Machine-learning estimates, not calculations

Formula & Space group & System & Method & Remark & Result \\
\hline
β-Ga2O3 & - & nearest-neighbour configuration of the Ga vacancy and a single Na interstitial & estimated HSE06 & - & complex binding energy for total charge -2 2.72 eV \\
wurtzite GaN & - & As_Ga-Sc_Ga pair & ML-estimated HSE06 & - & complex binding energy for total charge 0 0.25 eV \\
AlAs & - & Ar interstitial [0], zinc-blende & ML-r2SCAN & - & migration energy 1.08 eV \\
β-Si3N4 & - & Re in interstitial configuration, q = 0 & surrogate r2SCAN & - & migration enthalpy 0.97 eV \\
monoclinic ZrO2 & - & Zr vacancy beside a Sn_Zr substitution & ML-estimated HSE06 & - & binding energy (attraction positive) for Sn_Zr(0) + v_Zr(0) → Sn_Zr–v_Zr(0) 0.18 eV \\
rutile GeO2 & - & nearest-neighbor pair of substitutional tungsten on the germanium sublattice and iron on the germanium site & ML-predicted HSE06 & shallow levels aren't counted & thermodynamic charge transition level (+1/0) from the valence band 2.96 eV \\
bulk 2H-MoS2 & - & Be_Mo substitution paired with a Cl atom occupying a S site & ML-HSE06 & - & pair binding energy at total charge -1 1.67 eV \\
InGaZnO4 & P2/m & Sr on Ga's site next to interstitial Li, an ordered alloy & surrogate HSE06 & - & binding energy (positive if they attract) (between neutral defects) 2.82 eV \\
zinc-blende ZnSe & F-43m & Fe_Zn-Ni_i complex & estimated HSE06 & - & charge-conserving binding energy for Fe_Zn(0) + Ni_i(+2) → Fe_Zn–Ni_i(+2) 0.19 eV \\
α-Al2O3 & - & Fe on the Al site paired with a Zr atom occupying an Al site & ML-estimated HSE06 & shallow levels aren't counted & transition level for +1/0 relative to the VBM 3.43 eV \\
bulk 2H-WSe2 & - & Si on W's site next to interstitial N & surrogate HSE06 & shallow levels aren't counted & 0/-1 level relative to the VBM 0.99 eV \\
4H-SiC & - & Sn at a site normally held by C and a single F interstitial on neighbouring sites & ML-estimated HSE06 & - & complex binding energy, Sn_C(+1) + F_i(+1) → Sn_C–F_i(+2) 0.86 eV \\
tetragonal SrTiO3 & - & nearest-neighbour configuration of Ta at a site normally held by Sr and the Br-on-O substitution & ML-estimated HSE06 & shallow levels aren't counted & position of the +3/+2 level above the VBM 2.95 eV \\
hafnon, HfSiO4 & - & complex of W in place of one Si atom and W in place of one Si atom & estimated HSE06 & shallow levels aren't counted & transition level above valence band (-3/-4) 6.92 eV \\
rock-salt MgO & - & 1NN complex of Ba at a site normally held by Mg with the Te_O substitutional defect & estimated HSE06 & shallow levels aren't counted & position of the +4/+3 level above the VBM 0.49 eV \\
alpha-BeO & - & carbon substituting for oxygen paired with a sulfur atom occupying an oxygen site & ML-HSE06 & shallow levels aren't counted & -1/-2 charge-state transition energy above the VBM 4.79 eV \\
Hf0.5Zr0.5O2 in hafnia's polar orthorhombic form, with Hf and Zr in alternate (001) planes & - & nearest-neighbor pair of interstitial Na and C on the O site & surrogate HSE06 & - & binding energy, neutral complex from neutral partners 2.67 eV \\
zinc-blende InP & - & Se_P-Cr_i complex & ML-predicted HSE06 & shallow levels aren't counted & +3/+2 ionization level above the VBM 0.03 eV \\
wurtzite ZnO & - & complex of sodium at a zinc site and sodium at a zinc site & estimated HSE06 & shallow levels aren't counted & transition level above valence band (-1/-2) 0.49 eV \\
diamond cubic Si & Fd-3m & Be substituting for Si next to Sc on the Si site & surrogate HSE06 & shallow levels aren't counted & transition level above valence band (+1/0) 0.05 eV \\
HfO2 & Pca21 & Mn at an interstitial site with a single Hf interstitial as its nearest neighbour & ML-estimated HSE06 & shallow levels aren't counted & +6/+5 thermodynamic level (from VBM) 1.95 eV \\
rutile (TiO2) & - & nearest-neighbor pair of P on the Ti site and N substituting for O & surrogate HSE06 & - & binding energy of the complex formed via N_O(+5) + P_Ti(+1) → N_O–P_Ti(+6) 0.83 eV \\
orthorhombic Si2N2O & - & Li_i interstitial beside Sc substituting for Si & ML-estimated HSE06 & shallow levels aren't counted & ε(+1/0) − E_V 0.32 eV \\
cubic BN & - & interstitial Ni atom and F at a site normally held by N on neighbouring sites & surrogate HSE06 & shallow levels aren't counted & +3/+2 charge-state transition energy above the VBM 0.68 eV \\
LaAlO3 & R-3c & Sb on interstitial sites [+1], rhombohedral & estimated HSE06 & - & long-range migration barrier 1.07 eV \\
Y2O3 & - & interstitial Cd [+2], bixbyite & ML-estimated HSE06 & - & diffusion barrier 1.01 eV \\
alpha-quartz SiO2 & P3221 & P in place of one Si atom beside a Nb_Si substitution & ML-estimated HSE06 & - & binding energy of the pair in charge state +2 -0.69 eV \\
Sc2O3 & Ia-3 & migration of interstitial Sb, bixbyite, charge +3 & ML-predicted HSE06 & - & migration barrier 1.88 eV \\
alpha-SnO & - & 1NN complex of the Li-on-Sn substitution with the K_i defect & ML-predicted HSE06 & - & binding energy for E_F pinned at the valence band's top 0.52 eV \\
wurtzite AlN & - & nearest-neighbor pair of a Li_Al substitution and a Fe_Al substitution & ML-HSE06 & - & binding energy (Fermi level at the conduction band's bottom) -1.01 eV \\
Y3Al5O12 & Ia-3d & Te migration by the interstitial mechanism, garnet, charge +2 & ML-estimated r2SCAN & - & migration barrier 1.11 eV \\
In2O3 & Ia-3 & H(i) in charge state +1, bixbyite & ML-predicted HSE06 & - & kinetic barrier to long-range diffusion 0.96 eV \\